Estimated by a model fitted to DFT

Formula & Method & Remark & Work of separation [J/m²] \\
\hline
film of Cr(110) on LaInO$_{3}$(010) (orthorhombic perovskite structure) & estimated r2SCAN+rVV10 & this method failed a lab check: a work of adhesion's change between two substrates & 3.03 \\
CrB-type NiB(111)/rhombohedral Sb(0001) & estimated r2SCAN+rVV10 & - & 1.04 \\